Surrogate-model predictions for possibly hypothetical materials:

We ran ML-r2SCAN+rVV10 on K3NaH3F (space group Pc) and found that its electron effective mass is 0.81 electron masses.

When Ba2FeNdO5 (space group P2_1/m) is calculated with ML-r2SCAN+U, the electron effective mass is 10.5 electron masses.